Estimates for ideal, clean interfaces

[surrogate r2SCAN+rVV10] hexagonal Nb₂GaC (0001)/cubic ZrN (100): work of separation W_sep = 2.64 J m-2
[surrogate r2SCAN+rVV10] interface between Ba (110) and V-terminated aluminium diboride-structured VB₂ (0001) (remark: this method has passed no lab check, and failed one on pairs that react): work of separation W_sep = 1.79 J m-2